| Compound | Symmetry | Theory | Elastic constant (C66) [GPa] |
|---|---|---|---|
| In3CaAg | No. 8 | ML-r2SCAN | 22.3 |